Estimates, from a fitted model

compound | ML-estimated Young's modulus [GPa]
Be0.95Ir0.05 is 276
Rb4Cu3Te6As9 is 31.2
Mn2.3Nb0.7 is 212
Er2O12W3 is 90
Cs2Ni18Si17 is 172
Ta7Al is 215
Co6Ge3N8 is 234
NiW3 is 350
Zr2Al0.41Sn0.59C (P63/mmc, hexagonal) is 218
BaV2F12 is 31.8
Gd2Pt2Se7 (Fd-3m, cubic) is 73
Gd1.81Y0.19O3 is 158
Fe2WB4 is 425
Er2Yb2Lu2Ge6O21 is 168
Sr5Tb2Cr2Sb2O19 is 118
AlAu is 118